| Crystal | Space group | Case | Method | Remark | Result |
|---|---|---|---|---|---|
| La₂Sr₂SiTe₂Se | R-3m | - | ML-r2SCAN+rVV10 | - | bulk modulus 49.1 GPa |
| PbAg₂Y₂SrIn₂O₁₀ | C2/m | - | ML-r2SCAN and HSE06 | - | static permittivity 12.4 |
| SrGa2Si2O8 | P-3c1 | - | ML-DFT (r2SCAN) | - | shear modulus 37.9 GPa |
| monolayer antimonene on Mg(0001) | - | - | ML-r2SCAN+rVV10 with HSE06 band edges | this method failed a lab check | electron barrier 0.67 eV |
| MgSrAsF(101) slab | P4/nmm | from the bulk band edges | ML-DFT (r2SCAN) | - | ionization potential 3.86 eV |
| Mg8Cu9Be4 | P1 | - | ML-DFT (r2SCAN) | - | predicted band gap 0.00 eV |
| Si0.125Ge0.875/GaAs on Si(110) | - | - | ML-HSE06 + spin-orbit coupling | this method failed a lab check | electron barrier from the first layer into the second 0.19 eV |
| Zn(0001) coating on Al₂SiO₅(101) (andalusite type) | - | - | ML-r2SCAN+rVV10 | this method failed a lab check | work of separation 0.47 J/m² |